# Values estimated by a neural network for possibly hypothetical materials

ML-r²SCAN+U run on monoclinic BiCrGeO5 in P2_1/c finished: predicted gap slope with log volume = -0.91 eV
ML-r²SCAN run on tetragonal Sr9Ge4O in I4/m finished: predicted gap slope with log volume = 0.28 eV
ML-r²SCAN run on tetragonal YBi2O4F in P4/mmm finished: predicted gap slope with log volume = 1.55 eV
ML-r²SCAN run on triclinic HoCuW2O8 in P-1 (remark: 4f levels left out) finished: predicted gap slope with log volume = 3.02 eV